Approximate values: calculated results with some random noise added.

Entry for the boron-sodium pair (B<sub>Mg</sub>–Na<sub>Mg</sub>) in periclase (magnesium monoxide): approximate DFT-HSE06 binding energy of the complex (neutral pair from neutral constituents, > 0 is attractive) = about 5.68 eV.
Within the approximate DFT-HSE06 approximation, the binding energy of the complex (neutral pair from neutral constituents, > 0 is attractive) for the cadmium-nitrogen pair (Cd<sub>Ga</sub>–N<sub>P</sub>) in cubic gallium monophosphide takes the value 0.5 eV.
Entry for the beryllium-titanium pair (Be<sub>Ga</sub>–Ti<sub>Ga</sub>) in β-gallium sesquioxide: approximate DFT-HSE06 binding energy of the complex (neutral pair from neutral constituents, > 0 is attractive) = 3.21 eV.
For the carbon-yttrium pair (C<sub>O</sub>–Y<sub>Al</sub>) in alpha-aluminum(III) oxide, approximate DFT-HSE06 gives the binding energy of the complex (neutral pair from neutral constituents, > 0 is attractive) as about 0.3 eV.
In approximate DFT-HSE06, the binding energy of the complex (neutral pair from neutral constituents, > 0 is attractive) associated with the chlorine-vacancy pair (Cl<sub>S</sub>–V<sub>S</sub>) in zinc-blende ZnS (F-43m) (remark: the host may rearrange around Cl_S–v_S(0)) is about 0.9 eV.
Within approximate DFT-HSE06, the binding energy of the complex (neutral pair from neutral constituents, > 0 is attractive) for the nitrogen-tungsten pair (N<sub>O</sub>–W<sub>Hf</sub>) in hafnium zirconate (Pc, long-range-ordered alloy) (remark: a level of N_O–W_Hf may be missing) comes to 2.34 eV.
For the binding energy of the complex (neutral pair from neutral constituents, > 0 is attractive) for the lanthanum-strontium pair (La<sub>Hf</sub>–Sr<sub>Hf</sub>) in monoclinic hafnium(IV) oxide (P2<sub>1</sub>/c) (remark: the host may rearrange around La_Hf–Sr_Hf(0); the host may rearrange around Sr_Hf(0)), the approximate DFT-HSE06 value is 0.98 eV.
Result for Cl on Se's site next to N on Se's site in 2H-WSe2 (P63/mmc), approximate DFT-HSE06 level, binding energy of the complex (neutral pair from neutral constituents, > 0 is attractive): 2.09 eV.
Within the approximate DFT-HSE06 approximation, the binding energy of the complex (neutral pair from neutral constituents, > 0 is attractive) for As on N's site next to interstitial Be in wurtzite GaN (P63mc) (remark: the host may rearrange around As_N–Be_i(0)) takes the value 0.61 eV.
This section concerns Cd on In's site next to O on P's site in zinc-blende InP (F-43m), whose binding energy of the complex (neutral pair from neutral constituents, > 0 is attractive) in approximate DFT-HSE06 is about 1.82 eV.
If you need the binding energy of the complex (neutral pair from neutral constituents, > 0 is attractive) for Ge on Al's site next to Li on Al's site in wurtzite AlN (P63mc), approximate DFT-HSE06 gives about 4.32 eV.
The approximate DFT-HSE06 value of the binding energy of the complex (neutral pair from neutral constituents, > 0 is attractive) for the vacancy-vacancy pair (V<sub>O</sub>–V<sub>O</sub>) in cuprite red copper oxide is about -0.1 eV.
The approximate DFT-HSE06 value of the binding energy of the complex (neutral pair from neutral constituents, > 0 is attractive) for Nb on Hf's site next to Sc on Hf's site in monoclinic HfO2 (P21/c) is about 3.73 eV.
Turning to the sulfur-silicon pair (S<sub>N</sub>–Si<sub>Al</sub>) in wurtzite aluminium nitride (P6<sub>3</sub>mc), the approximate DFT-HSE06 binding energy of the complex (neutral pair from neutral constituents, > 0 is attractive) amounts to 1.4 eV.
If you need the binding energy of the complex (neutral pair from neutral constituents, > 0 is attractive) for the arsenic-oxygen pair (As<sub>Ge</sub>–O<sub>i</sub>) in α-germanium, approximate DFT-HSE06 gives -0.16 eV.
According to approximate DFT-HSE06, the binding energy of the complex (neutral pair from neutral constituents, > 0 is attractive) for B on Si's site next to Sn on Si's site in diamond cubic Si (Fd-3m) equals 0.0 eV.
Applied to the vacancy-vacancy pair (V<sub>O</sub>–V<sub>O</sub>) in hafnium zirconate (Pc, long-range-ordered alloy), approximate DFT-HSE06 gives the binding energy of the complex (neutral pair from neutral constituents, > 0 is attractive) as about -0.4 eV.
Turning to the vacancy-vacancy pair (V<sub>O</sub>–V<sub>Zr</sub>) in monoclinic zirconium(IV) oxide (P2<sub>1</sub>/c) (remark: the host may rearrange around v_O–v_Zr(0); the host may rearrange around v_Zr(0); v_Zr can rearrange into a lower defect), the approximate DFT-HSE06 binding energy of the complex (neutral pair from neutral constituents, > 0 is attractive) amounts to about 6.26 eV.
